Surrogate-model predictions

Crystal & System & Functional & Remark & Thermodynamic +3/+1 level above the valence band [eV] \\
\hline
monoclinic HfO2 & empty O lattice site adjacent to As at a site normally held by O & ML-estimated HSE06 & shallow levels aren't counted & 1.97 \\